Surrogate-model predictions

| Compound | Method | Remark | Work of separation [J m⁻²] |
|---|---|---|---|
| Al (111) [Fm-3m] covered by Ni2Ge (100) [Pnma] | ML-r2SCAN+rVV10 | - | 2.9 |
| Ga (010)/corundum-structured Al2O3 (0001) stack | ML-r2SCAN+rVV10 | this method failed a lab check: a work of adhesion's change between two substrates | 0.92 |
| P-62m CaAgAs(10-10) on I41/amd CaCrO4(100) | ML-r2SCAN+rVV10 | - | 0.92 |
| RbTmO2 (10-14) [R-3m] covered by Ti (10-10) [P63/mmc] | ML-r2SCAN+rVV10 | this method failed a lab check: work of separation | 1.75 |
| SiC (111)B [F-43m] covered by Na (111) [Im-3m] | ML-r2SCAN+rVV10 | this method failed a lab check: work of separation | 2.18 |
| K (100) [Im-3m] covered by TaN (10-10) [P-6m2] | ML-r2SCAN+rVV10 | - | 1.08 |
| Pd (111) [Fm-3m] covered by ThRh3 (111) [Pm-3m] | ML-r2SCAN+rVV10 | - | 3.77 |
| KErS2 (0001) [R-3m] covered by InP (111)B [F-43m] | ML-r2SCAN+rVV10 | - | 0.56 |
| C2/m CuAl(001) on P-3m1 TiSe2(0001) | ML-r2SCAN+rVV10 | - | 1.06 |
| Ca (001)/GaN (10−10) stack | ML-r2SCAN+rVV10 | this method failed its lab check | 2.01 |
| Ba2PbO4 (112) [I4/mmm] covered by W2C (101) [Pbcn] | ML-r2SCAN+rVV10 | this method failed a lab check: work of separation | 3.57 |
| Na2Te (110) [Fm-3m] covered by GeO2 (110) [P42/mnm] | ML-r2SCAN+rVV10 | - | 0.76 |
| Pm-3m FeNi3(110) on Fm-3m Co(110) | ML-r2SCAN+rVV10 | - | 6.44 |
| RuSi (110) [P213] covered by Nb3B4 (001) [Immm] | ML-r2SCAN+rVV10 | this method failed a lab check: work of separation | 4.52 |
| Ibam SiSe2(110) on I-42d MgGeAs2(100) | ML-r2SCAN+rVV10 | - | 0.24 |
| CaSnO3 (10-14) [R-3] covered by Ru (10-10) [P63/mmc] | ML-r2SCAN+rVV10 | this method failed a lab check: work of separation | 2.05 |
| LiB3O5 (210) [Pna21] covered by YTaO4 (001) [P2/c] | ML-r2SCAN+rVV10 | - | 1.33 |
| SnO (001) [P4/nmm] covered by HoTe (100) [Fm-3m] | ML-r2SCAN+rVV10 | this method failed a lab check: work of separation | 0.58 |
| TcP3 (100) [Pnma] covered by Pd4S (001) [P-421c] | ML-r2SCAN+rVV10 | this method failed a lab check: work of separation | 3.05 |
| Nb2B3 (010) [Cmcm] covered by WP2 (010) [Cmc21] | ML-r2SCAN+rVV10 | - | 3.43 |
| NiF2 (100) [P42/mnm] covered by TiW (100) [Fd-3m] [bcc (100)] | ML-r2SCAN+rVV10 | this method failed a lab check: work of separation | 1.51 |
| Pnma PtSi(100) on Pnma Ni2Ge(100) | ML-r2SCAN+rVV10 | - | 2.72 |
| Ta2AlC (0001) [P63/mmc] covered by FeNi (001) [P4/mmm] | ML-r2SCAN+rVV10 | - | 4.89 |
| Sr2Nb2O7 (010) [Cmc21] covered by Hf3Si2 (110) [P4/mbm] | ML-r2SCAN+rVV10 | this method failed a lab check: work of separation | 2.17 |
| Hf3Si2 (100) [P4/mbm] covered by AuSn (10-11) [P63/mmc] | ML-r2SCAN+rVV10 | - | 2.75 |
| TaC (100) [Fm-3m] covered by CaTi2O4 (001) [Cmcm] | ML-r2SCAN+rVV10 | - | 1.64 |
| AlTaO4 (010) [Pbcn] covered by LaSb (100) [Fm-3m] | ML-r2SCAN+rVV10 | this method failed a lab check: work of separation | 1.62 |
| Cmcm TaB(111) on Pm-3m ScPt(110) | ML-r2SCAN+rVV10 | - | 3.69 |
| LaZn5 (0001) [P6/mmm] covered by Mo2C (010) [Pbcn] | ML-r2SCAN+rVV10 | - | 3.3 |
| P4/mmm CoPt(100) on Pm-3m HoRh(110) | ML-r2SCAN+rVV10 | - | 4.03 |
| TaAs2 (20-1) [C2/m] covered by TbZn (110) [Pm-3m] | ML-r2SCAN+rVV10 | - | 2.61 |
| AgCoO2 (0001) [P63/mmc] covered by ScRh3 (111) [Pm-3m] | ML-r2SCAN+rVV10 | this method failed a lab check: work of separation | 2.73 |